Surrogate-model predictions

Within ML-estimated r2SCAN+rVV10, Fd-3m LaRu2(111) on Pnma GdAlO3(110) (remark: this method failed a lab check: work of separation) is found to have a separation work of 2.1 J m⁻².
α-Ti₃SiC₂ (0001) grown on trigonal CaMg₂N₂ (0001) was studied in ML-estimated r2SCAN+rVV10 (remark: this method failed a lab check: work of separation), where its separation work equals 1.6 J m⁻².
P-62m TaN(11-20) on Pm-3m ScAl3(100) was studied in ML-estimated r2SCAN+rVV10, where its separation work equals 3.2 J m⁻².
β-DyH₂ (111) grown on hexagonal AlB₂ (0001) was studied in ML-estimated r2SCAN+rVV10, where its separation work equals 2.8 J m⁻².
tetragonal MoO₂ (001) grown on trigonal La₂O₂S (0001) was studied in ML-estimated r2SCAN+rVV10 (remark: this method failed a lab check: work of separation), where its separation work equals 1.3 J m⁻².
P63/mmc Re(10-10) on P21/c As2S3(010) was studied in ML-estimated r2SCAN+rVV10 (remark: this method failed a lab check: work of separation), where its separation work equals 2.5 J m⁻².
Within ML-estimated r2SCAN+rVV10, rhombohedral Bi (011̄2) grown on body-centered cubic W (110) is found to have a separation work of 2.6 J m⁻².
Within ML-estimated r2SCAN+rVV10, rhombohedral NiS (022̄1) grown on body-centered cubic Ta (110) is found to have a separation work of 4.2 J m⁻².
body-centered cubic Ta (110) grown on face-centered cubic Pt (100) was studied in ML-estimated r2SCAN+rVV10, where its separation work equals 6.9 J m⁻².
zinc-blende BN (100) grown on rhombohedral Sb₂Te₂Se (0001) was studied in ML-estimated r2SCAN+rVV10, where its separation work equals 0.4 J m⁻².
Fm-3m Ag(110) on P63/mcm Hf5Si3(10-11) was studied in ML-estimated r2SCAN+rVV10, where its separation work equals 2.8 J m⁻².
Within ML-estimated r2SCAN+rVV10, Pm-3m LiTl(100) on P-4m2 CdZnTe2(100) [zincblende (110)] (remark: this method failed a lab check: work of separation) is found to have a separation work of 0.9 J m⁻².
A15 Nb₃Au (110) grown on tetragonal MoSi₂ (101) was studied in ML-estimated r2SCAN+rVV10, where its separation work equals 4.5 J m⁻².
Within ML-estimated r2SCAN+rVV10, body-centered cubic Na (110) grown on rhombohedral KPrTe₂ (0001) (remark: this method failed a lab check: work of separation) is found to have a separation work of 0.3 J m⁻².
Within ML-estimated r2SCAN+rVV10, I4/mmm WSi2(001) on P63/mmc RhTe(10-10) is found to have a separation work of 1.8 J m⁻².
Within ML-estimated r2SCAN+rVV10, R-3m CuRhO2(10-14) on P42/mnm TiO2(110) is found to have a separation work of 2.4 J m⁻².